According to ML-r2SCAN, Rb5ScMo4O16 (P2/c) has a formation energy of -2.41 eV per atom.